# Approximate values from a learned model (not simulated directly)

When a bcc Li(100)/tetragonal CsAuCl3(001) stack is calculated with ML-r2SCAN+rVV10 with HSE06 band edges (remark: this method failed a lab check), the Schottky barrier Φn is -0.01 eV.
When an orthorhombic PdSi(011)/cubic In2O3(110) stack is calculated with ML-r2SCAN+rVV10 with HSE06 band edges (remark: this method failed a lab check), the Schottky barrier Φn is -0.38 eV.
We ran ML-r2SCAN+rVV10 with HSE06 band edges on an orthorhombic NiSi(111)/monoclinic ScAl3N4(010) [wurtzite (11-20)] stack (remark: this method failed a lab check) and found that its Schottky barrier Φn is 2.23 eV.
We ran ML-r2SCAN+rVV10 with HSE06 band edges on a trigonal TiTe2(0001)/cubic Ho2O3(110) stack (remark: this method failed a lab check; 4f levels left out) and found that its Schottky barrier Φn is 4.08 eV.
We ran ML-r2SCAN+rVV10 with HSE06 band edges on a hexagonal Cr2AlC(10-10)/triclinic HfZrO4(101) [baddeleyite (-101)] stack (remark: this method failed a lab check) and found that its Schottky barrier Φn is 1.35 eV.
We ran ML-r2SCAN+rVV10 with HSE06 band edges on a fcc Ag(110)/hexagonal AlN(10-10) stack (remark: this method failed a lab check) and found that its Schottky barrier Φn is 3.10 eV.
We ran ML-r2SCAN+rVV10 with HSE06 band edges on Pm-3m PrB6(111) on Pna21 MgSiN2(010) (remark: this method failed a lab check; 4f levels left out) and found that its Schottky barrier Φn is 2.73 eV.
When a cubic ScAl3(110)/rhombohedral NaHF2(01-12) stack is calculated with ML-r2SCAN+rVV10 with HSE06 band edges (remark: this method failed a lab check), the Schottky barrier Φn is 1.44 eV.
We ran ML-r2SCAN+rVV10 with HSE06 band edges on a MAX-phase V2GaC(0001)/orthorhombic BaSiO3(001) stack (remark: this method failed a lab check) and found that its Schottky barrier Φn is 1.07 eV.
When C2/m NbAs2(20-1) on R-3m Al4C3(0001) is calculated with ML-r2SCAN+rVV10 with HSE06 band edges (remark: this method failed a lab check), the Schottky barrier Φn is 1.49 eV.
We ran ML-r2SCAN+rVV10 with HSE06 band edges on Fm-3m Ag(111) on Pm-3m CsCl(110) (remark: this method failed a lab check) and found that its Schottky barrier Φn is 3.04 eV.
When a trigonal TiSe2(0001)/orthorhombic Ta3N5(001) stack is calculated with ML-r2SCAN+rVV10 with HSE06 band edges (remark: this method failed a lab check), the Schottky barrier Φn is 2.08 eV.
When a bcc W(111)/pyrochlore Gd2Ti2O7(110) stack is calculated with ML-r2SCAN+rVV10 with HSE06 band edges (remark: this method failed a lab check; 4f levels left out), the Schottky barrier Φn is 0.60 eV.
When a C49 ZrSi2(010)/aragonite-type LaBO3(100) stack is calculated with ML-r2SCAN+rVV10 with HSE06 band edges (remark: this method failed a lab check), the Schottky barrier Φn is 1.97 eV.
When an antiperovskite Ti3AlN(100)/monoclinic Ga2O3(100) stack is calculated with ML-r2SCAN+rVV10 with HSE06 band edges (remark: this method failed a lab check), the Schottky barrier Φn is 0.02 eV.
We ran ML-r2SCAN+rVV10 with HSE06 band edges on a hexagonal ScTe(10-10)/α-Mg3Sb2(10-11) stack (remark: this method failed a lab check) and found that its Schottky barrier Φn is 0.18 eV.